# A fitted model's guesses for materials that may not exist

ML-r2SCAN+rVV10 and r2SCAN run on triclinic Sr9Sc6SnAs2P12 [P1] finished: hole polaron binding = 36 meV
ML-r2SCAN+rVV10 run on tetragonal Ca3TlSe4Br [I4/mcm], evaluated at temperature T = 300 K finished: lattice thermal diffusivity = 0.57 mm²/s